Approximate values from a learned model for known or invented materials (not first-principles results)

Compound, Symmetry, System, Functional, Remark, Result
a-Al0.8Si0.2O1.6 on a Ge substrate, -, -, ML-r2SCAN with hybrid band edges, a learned potential made the glass; this method failed a lab check, electron tunneling barrier 3.21 eV
manganese gallium selenide MnGaSe3, Cmc2_1, (131) face, an ML model of the study of adsorption in HSE06 (starting from r2SCAN's structures), -, E_ad of O using HSE06 1.72 eV
potassium manganese protactinium oxide K2MnPa2O7, P-42_1m, (001) face, ML-r2SCAN+U, -, IP 2.42 eV
interface between Fe3Si and AlN(0001), -, -, ML-r2SCAN with HSE06 band edges, this method failed a lab check, electron barrier height 2.45 eV